Values estimated by a neural network for possibly hypothetical materials.

We ran ML-r2SCAN on LuSc₃O₆ (P2₁/m, monoclinic) (temperature: 300) and found that its isotopically pure average lattice thermal conductivity at 300 K (r2SCAN, BTE) is 5.9 W m⁻¹ K⁻¹.
When C incorporated on the N sublattice (C_{N}) in Rb(NH₃)₂I (C2/c, monoclinic) is calculated with ML-r²SCAN with HSE06 band edges (remark: further charges may be stable), the ε(-/0) − Ev is 3.54 eV.
We ran ML-r²SCANh on Ra₂Ca₃Ge₃OsO₁₅ (P6̄2c, hexagonal) and found that its enthalpy of formation is -2.31 eV per atom.
We ran ML-r²SCAN+rVV10 with HSE06 band edges on Os(0001)/LiYF₄(112) and found that its n-type Schottky barrier is 4.47 eV.
When H₃₅C₃₅BrO₇ (Pmn2₁, orthorhombic) is calculated with ML-r²SCAN+rVV10, the effective mass of holes is 10.9 m_e.
When a (101̄0)-oriented surface of Lu₃WO₆(BO₃) (P6₃, hexagonal) (from the bulk band edges) is calculated with ML-r2SCAN, the ionization energy is 8.02 eV.
We ran ML-r²SCAN with HSE06's shift on amorphous AlSiSrON (23.2 at.% Al, 13.5 at.% Si, 5.5 at.% Sr, 39.4 at.% O and 18.5 at.% N) (remark: a learned potential made the glass; this method failed a lab check) and found that its estimated Eg (Tauc) is 4.95 eV.
When amorphous Y0.9Zr0.1O1.55 on GaN is calculated with ML-r²SCAN with hybrid band edges (remark: a learned potential made the glass; this method failed a lab check), the conduction band offset (Y₀.₉Zr₀.₁O₁.₅₅ relative to GaN) is 1.41 eV.
We ran ML-HSE06 on BaBi₂ZnO₅ (I4/mcm, tetragonal) and found that its enthalpy of formation is -1.53 eV per atom.
When amorphous Al2Zn2O5 on 3C-SiC is calculated with ML-r²SCAN with hybrid band edges (remark: a learned potential made the glass; this method failed a lab check), the conduction band offset (Al₂Zn₂O₅ relative to 3C-SiC) is 1.19 eV.
We ran ML-r²SCAN, quasi-harmonic to first order on InSiO₃ (Cm, monoclinic) and found that its average linear CTE at 300 K (r2SCAN) is 4.8 ppm/K.
When CuAu5Pd2 (Pbam) is calculated with ML-r2SCAN, the estimated VBM–CBM gap is 0.00 eV.
When Fm-3m SrO(100) on P21/m Zn3Mo2O9(101) is calculated with ML-r²SCAN+rVV10 with HSE06 band edges, the hole barrier from SrO into Zn₃Mo₂O₉ is 1.10 eV.
When Tl2CrO6 (Cmc21) is calculated with ML-r2SCAN, the bulk modulus is 54 GPa.
We ran ML-HSE06 on a (101̄)-oriented surface of Ba₂GeTe₂O₂ (P2₁/m, monoclinic) (from the bulk band edges) and found that its ionization energy is 4.34 eV.
We ran ML-r²SCAN+rVV10 on amorphous Se-Ge-Ga (32 at.% Ge and 7 at.% Ga, balance Se) (remark: a learned potential made the glass) and found that its Young's modulus is 22.5 GPa.